Estimates, from a fitted model

Each compound, then its ML-estimated forbidden gap [electronvolts]
CaZnSeO = 3.46
Rb2CdPtS4 = 1.84
Fe3Se4O10Br2 = 2.61
Hf0.2Zr0.8O2 = 5.15
Ni2H5C3SBr2N4 (P-1, No. 2) = 2.82
In8S2.28Te12.72 = 1.08
Pb0.97Cd0.03I2 = 2.49
RbNb2AsS10 = 1.81
K2PtC4F2N4 = 3.88
Ta1.9Br0.1PtSe7 = 0.62
PrMnS2.9Se0.1 = 1.27
Mg1.84Mn0.16BN2Cl (Pbca, No. 61) = 3.59
CsTmSe2 = 3.10
HfZn3Si2O9 = 5.31
La2Er9NiGaS19 = 1.71
SrIn2GeO6 = 3.79